Machine-learned estimates follow: all values approximate what the named method would give, and none is a calculation or measurement. Some random noise has been added.

For the E_bind (energy released on pairing) for neutral defects for a missing O atom neighboring a Zr dopant on a Ti site in antiferrodistortive SrTiO3, the ML-estimated HSE06 hybrid DFT value is 0.06 eV.
The ML-estimated HSE06 hybrid DFT prediction for the complex binding energy (neutral pair from neutral constituents, positive if bound) of Sr on Zr's site next to Zn on Hf's site in HfZrO4 (Pc, an ordered alloy) is 0.6 eV.
With the ML-estimated HSE06 hybrid DFT functional, the pair binding energy (neutral pair from neutral constituents, isolated defects minus complex) for a barium–vacancy defect pair (Ba_{Ca}–V_{Ca}) in calcium fluoride (CaF2) (No. 225) works out to 0.4 eV.
The ML-estimated HSE06 hybrid DFT value of the E_bind for neutral pair from neutral constituents (energy cost of separating the pair) for a pair made of Sb incorporated on the Ga sublattice and a Mo interstitial defect in GaP is 0.4 eV.
Within the ML-estimated HSE06 hybrid DFT approximation, the neutral-pair binding energy for a complex of Sc at a site normally held by Te and Bi at a site normally held by Mo at nearest-neighbour separation in MoTe2 monolayer takes the value 1.0 eV.
System: the Nb-Re pair (Nb_i–Re_Zr) in zircon (ZrSiO4); functional: ML-estimated HSE06 hybrid DFT; pairing energy (positive means attraction) for neutral pair from neutral constituents: 6.6 eV.
If ML-estimated HSE06 hybrid DFT is used for a Na–P defect pair (Na_i–P_F) in fluorite calcium difluoride, the resulting binding energy (positive if they attract) (between neutral defects) is 4.46 eV.
For a system consisting of a vacancy of O next to Ni on Hf's site in monoclinic HfO2 (P21/c), the ML-estimated HSE06 hybrid DFT Eb (> 0 is attractive) for neutral pair from neutral constituents is 5.21 eV.
In the case of the As-Sn pair (AsIn–SnIn) in bixbyite In$_{2}$O$_{3}$, the pairing energy (energy released on pairing) for neutral defects from ML-estimated HSE06 hybrid DFT is 0.1 eV.
Turning to the molybdenum–chlorine complex (Mo_{C}–Cl_{i}) in C (carbon) (Fd-3m), the ML-estimated HSE06 hybrid DFT binding energy (positive if they attract) (between neutral defects) amounts to 3.5 eV.
ML-estimated HSE06 hybrid DFT puts the binding energy (positive if they attract) (between neutral defects) for La replacing In next to Sb replacing As in CuAu-I ordered In₀.₅Ga₀.₅As (P4̄m2, No. 115, alloy in an ordered configuration) at 0.5 eV.
The ML-estimated HSE06 hybrid DFT prediction for the binding energy for neutral pair from neutral constituents (positive = bound) of the vacancy-titanium pair (V$_\text{Te}$–Ti$_\text{i}$) in cubic ZnTe (F$\bar{4}$3m) is about 1.8 eV.
The ML-estimated HSE06 hybrid DFT data give the binding energy Eb (positive = bound) for neutral pair from neutral constituents for a vacancy of Al next to Mg on Al's site in zinc-blende AlAs (F-43m) as 0.7 eV.
The ML-estimated HSE06 hybrid DFT functional places the binding energy E_b for neutral defects (isolated defects minus complex) for interstitial Au next to interstitial Ti in zinc-blende CdTe (F-43m) at 1.47 eV.
ML-estimated HSE06 hybrid DFT pair binding energy (energy released on pairing) for neutral defects for the V_Si–Bi_Si complex in hafnium orthosilicate (I41/amd): 5.6 eV.
